Properties predicted by machine learning for known or invented materials (not first-principles results)

With ML-r²SCAN, we obtain for ScFe5B9 (scandium iron boride) (space group I4/mmm) an absorptive part of the interband relative permittivity at 2 eV of 21.7. With ML-r²SCAN, we obtain for SrCaLa4AlGeIr2 (space group I4/mmm) an absorptive part of the interband relative permittivity at 2 eV of 15.2.